ML estimates for real and hypothetical materials (not simulated directly)

| Crystal | Symmetry | Theory | Estimated bandgap [eV] |
|---|---|---|---|
| K2Cd2TeO6 | Cm, #8 | ML-r2SCAN | 2.11 |
| CsY2CuTeSe3 | Cmcm, #63 | ML-r²SCAN+rVV10 | 1.11 |